Machine-learning estimates, not calculations

Crystal	Case	Functional	Remark	ε(2+/+) − E_v [eV]
4H-silicon carbide	nickel on the carbon site complexed with titanium on the silicon site (Ni_C–Ti_Si)	surrogate DFT-HSE06	shallow levels aren't counted	0.52